Surrogate-model predictions

With estimated HSE06, we obtain for titanium on the hafnium site paired with a copper atom at an interstitial site in monoclinic HfO2 (remark: shallow levels aren't counted) a transition level above valence band (-2/-3) of 5.66 eV.